All results below come from a machine-learned surrogate that estimates what the named method would give; none is a calculation or measurement. Some random noise has been added.

Our estimated DFT-r2SCAN estimate of the dopant segregation energy (best interface site relative to the semiconductor interior, negative if the interface is preferred) for the Ca5Si3/germanium(100) interface with hafnium at an interstitial site (remark: an idealized interface) is -3.0 eV.
For substitutional selenium where niobium disilicide (CrSi2 type) meets SiGe(100) (remark: an idealized interface), the estimated DFT-r2SCAN interface segregation energy (lowest-energy interface site minus semiconductor bulk site) is -1.81 eV.
According to estimated DFT-r2SCAN, the segregation energy per dopant atom for the Sn_Si substitutional defect located at the silicon(100)/a-Sc0.6La0.4O1.5 boundary (remark: an idealized interface; a learned potential made the glass) equals -0.2 eV.
Result for aluminum occupying one Si site at the junction of Pd2B and silicon(100) (remark: an idealized interface), estimated DFT-r2SCAN level, bulk-to-interface segregation energy: -1.5 eV.
System: the bismuth-on-Si substitution sitting between the ZrVSi film and the silicon(100) surface (remark: an idealized interface); functional: estimated DFT-r2SCAN; best-site segregation energy: -0.7 eV.
Applied to a single platinum interstitial where YGe meets silicon(100) (remark: an idealized interface), estimated DFT-r2SCAN gives the interfacial dopant segregation energy as -2.4 eV.
[estimated DFT-r2SCAN] The segregation energy (dopant energy at the best interface site minus that inside the semiconductor) for magnesium on the Si sublattice at the plane of contact between PdCu3 (relaxed from COD 5910109) and silicon(111) (remark: an idealized interface) is about -2.9 eV.
The estimated DFT-r2SCAN value of the segregation energy per dopant atom for one silicon atom in place of a host Ge atom at the interface of scandium monosilicide on germanium(110) (remark: an idealized interface) is 0.1 eV.
For the zinc/silicon(111) interface with one niobium atom in an interstitial position (remark: an idealized interface), the best-site segregation energy (interface minus semiconductor interior) expected from estimated DFT-r2SCAN is -1.7 eV.
Density functional theory with estimated DFT-r2SCAN puts the dopant segregation energy for vanadium disilicide (CrSi2 type) on germanium(110) with an interstitial platinum atom at the interface (remark: an idealized interface) at about -2.7 eV.
The entry for the Ga_Si substitutional defect sitting between the tungsten digermanide film and the silicon(100) surface (remark: an idealized interface) records the estimated DFT-r2SCAN solute segregation energy (energy with the dopant at its preferred interface site less that with it in the semiconductor) as about -0.7 eV.
For substitutional zinc on the Si site at the junction of Zr5Ge3 and silicon(110) (remark: an idealized interface), the solute segregation energy (energy with the dopant at its preferred interface site less that with it in the semiconductor) at the estimated DFT-r2SCAN level of theory is about -2.16 eV.
The interfacial segregation energy that estimated DFT-r2SCAN assigns to the AuCu3/silicon(100) heterointerface hosting an extra tantalum atom between lattice sites (remark: an idealized interface) is about -1.75 eV.
